# Estimates from a network trained on simulations for possibly hypothetical materials (not calculations)

Task: estimate the ML-DFT-r2SCAN result for MnZn2Te3 [P-3m1].
Answer: cohesive energy (E_coh) 2.6 eV atom⁻¹

Q: What does ML-DFT-r2SCAN give for PdCuAuAl [F-43m]?
A: The cohesive energy (E_coh) is 4.2 eV atom⁻¹.

Task: estimate the ML-r2SCAN+rVV10 result for TbBiCl6 [Amm2].
Answer: cohesive energy (E_coh) 3.8 eV atom⁻¹

Task: estimate the ML-DFT-r2SCAN result for Sc7Li [Fm-3m].
Answer: cohesive energy (E_coh) 3.6 eV atom⁻¹

Task: estimate the ML-DFT-r2SCAN result for NaEuOsH6 [F-43m].
Answer: cohesive energy (E_coh) 3.3 eV atom⁻¹

Task: estimate the ML-DFT-r2SCAN result for Cs3BiAs2O8 [P-3m1].
Answer: cohesive energy (E_coh) 4.0 eV atom⁻¹

Q: What does ML-r2SCAN+rVV10 give for ZnO4H8F2 [P-4m2]?
A: The cohesive energy (E_coh) is 3.6 eV atom⁻¹.

Q: What does ML-DFT-r2SCAN give for Ca16Mg8VGa21W2 [F-43m]?
A: The cohesive energy (E_coh) is 2.9 eV atom⁻¹.

Q: What does ML-DFT-r2SCAN give for MnAlTl5Au [P4/nmm]?
A: The cohesive energy (E_coh) is 2.5 eV atom⁻¹.

Task: estimate the ML-r2SCAN+rVV10 result for ZnBe3Te4 [P-43m].
Answer: cohesive energy (E_coh) 3.4 eV atom⁻¹

Q: What does ML-r2SCAN+rVV10 give for WSbN5 [P21]?
A: The cohesive energy (E_coh) is 5.0 eV atom⁻¹.

Q: What does ML-r2SCAN+rVV10 give for BaSrAsF [R-3m]?
A: The cohesive energy (E_coh) is 4.4 eV atom⁻¹.

Task: estimate the ML-DFT-r2SCAN result for Ti2BeIr5 [Amm2].
Answer: cohesive energy (E_coh) 6.9 eV atom⁻¹

Q: What does ML-DFT-r2SCAN give for Cd3MgRu3Ge2 [P-62m]?
A: The cohesive energy (E_coh) is 3.5 eV atom⁻¹.

Q: What does ML-r2SCAN+rVV10 give for Na2Pr2HfSe6 [C2/m]?
A: The cohesive energy (E_coh) is 4.9 eV atom⁻¹.

Task: estimate the ML-DFT-r2SCAN result for In14Ag5Pd2W2 [Amm2].
Answer: cohesive energy (E_coh) 3.2 eV atom⁻¹

Q: What does ML-DFT-r2SCAN give for Ti5Ni4In [P4/mmm]?
A: The cohesive energy (E_coh) is 4.8 eV atom⁻¹.

Q: What does ML-DFT-r2SCAN give for YZn2SiB [P21]?
A: The cohesive energy (E_coh) is 4.0 eV atom⁻¹.

Task: estimate the ML-DFT-r2SCAN result for Ag8Ru [I4/mmm].
Answer: cohesive energy (E_coh) 3.0 eV atom⁻¹

Q: What does ML-r2SCAN+rVV10 give for PbCuSiTe3 [P2221]?
A: The cohesive energy (E_coh) is 3.4 eV atom⁻¹.

Task: estimate the ML-r2SCAN+rVV10 result for Cs2BaSiAg2Te5 [C2/c].
Answer: cohesive energy (E_coh) 3.4 eV atom⁻¹

Q: What does ML-r2SCAN+rVV10 give for LaAuCo [P-6m2]?
A: The cohesive energy (E_coh) is 4.7 eV atom⁻¹.

Q: What does ML-r2SCAN+rVV10 give for RhTiSbO6 [P321]?
A: The cohesive energy (E_coh) is 5.4 eV atom⁻¹.

Task: estimate the ML-DFT-r2SCAN result for Al5Zn8Ga6Ni15Au2 [P4mm].
Answer: cohesive energy (E_coh) 3.8 eV atom⁻¹